| formula | functional | remark | W_sep [J m-2] |
|---|---|---|---|
| R-3m Al4C3(0001) on P42/mnm SnO2(110), fit 2 | ML-r²SCAN+rVV10 | this method failed a lab check | 1.20 |
| R-3m CdCN2(01-12) on Pmc21 AlInN2(100) [wurtzite (11-20)] | ML-r²SCAN+rVV10 | this method failed a lab check | 1.29 |
| NaRhO2 (0001) deposited on ferroelectric orthorhombic HfO2 (100) | ML-r²SCAN+rVV10 | this method failed a lab check | 0.67 |
| Fd-3m YPt2(111) on R-3m KErS2(0001) | ML-r²SCAN+rVV10 | this method failed a lab check | 0.51 |
| ZnAl2O4 (110) deposited on AlP (110) | ML-r²SCAN+rVV10 | this method failed a lab check | 1.80 |
| Pnnm CaCl2(010) on Fd-3m ZrMo2(111) | ML-r²SCAN+rVV10 | this method failed a lab check | 1.22 |
| InGaP2 (001) [zincblende (100)] deposited on InP (100), coincidence cell 2 | ML-r²SCAN+rVV10 | this method failed a lab check | 2.28 |
| Ti3InN (100) deposited on TiO2 (110) (P42/mnm) | ML-r²SCAN+rVV10 | this method failed a lab check | 2.46 |
| Sc5Si3 (10-11) deposited on Si2N2O (110) | ML-r²SCAN+rVV10 | this method failed a lab check | 2.59 |
| C2/m TaAs2(10-1) on F-43m InP(110) | ML-r²SCAN+rVV10 | this method failed a lab check | 0.76 |
| Cmcm TiSi2(010) on R-3m GeSb2Te4(0001), fit 2 | ML-r²SCAN+rVV10 | this method failed a lab check | 1.19 |
| Fe3Al (100) deposited on CoSn2 (110) | ML-r²SCAN+rVV10 | this method failed a lab check | 2.96 |